These notes report only estimates from a machine-learned model of what the named methods would give, not calculations or measurements. Some random noise has been added.

At the estimated r²SCAN level, the segregation energy per dopant atom for the Pt_i defect at the Dy₀.₉Si₀.₁O₁.₅₅/SiGe(100) interface (remark: an idealized interface; a learned potential made the glass) is about -0.97 eV.
For C on Si's site next to Cl on Si's site in diamond cubic Si (Fd-3m), the estimated HSE binding energy Eb for neutral defects (energy cost of separating the pair) is 1.01 eV.
Using estimated r²SCAN, we find that the film-substrate work of separation (including relaxation, with the impurity remaining on the surface where it is more stable) for Ag(111) bonded to W5Si3-structured Mo₅Si₃(101) with N at 0.80 monolayer coverage in between (remark: not checked against measurements) is 0.82 J m⁻².
The estimated HSE number for the binding energy (positive if they attract) (between neutral defects) of interstitial Cr next to interstitial W in zinc-blende ZnS (F-43m) is about 3.0 eV.
This section concerns a P–Ni defect pair (P_O–Niᵢ) in ceria (ceric oxide), whose binding energy (positive if they attract) (between neutral defects) in estimated HSE is 3.0 eV.
Modelling the Ir(111)/B-type pentoxide-structured Nb₂O₅(110) interface with O at a dose of 5.4e14 cm^-2 (remark: not checked against measurements) with estimated r²SCAN, one finds that the relaxed separation work (lower of the values for leaving the impurity on the film or on the substrate) is 0.4 J m⁻².
